Learned estimates of DFT results (not simulated directly):

We ran ML-r2SCAN+rVV10 on amorphous antimony-tellurium-selenium-sulfur (38 at.% Sb, 9 at.% Te, 45 at.% Se and 8 at.% S) (remark: a learned potential made the glass) and found that its formation energy is -0.17 eV/atom. We ran ML-HSE06 + SOC on the In$_{0.375}$Ga$_{0.625}$P$_{0.25}$Sb$_{0.75}$/InGaSb (In fraction 0.5) heterojunction on Al$_{0.6875}$Ga$_{0.3125}$Sb(110) (remark: this method failed a lab check) and found that its hole barrier from the first layer into the second is -0.29 eV. We ran ML-r2SCAN+rVV10 on LaO$_9$Sb$_3$(113) (Cmcm) and found that its ionization energy is 6.81 eV. We ran ML-r²SCAN on Mg$_8$PtZn$_2$(20$\bar{1}$) (C2/m) and found that its work function is 3.57 eV.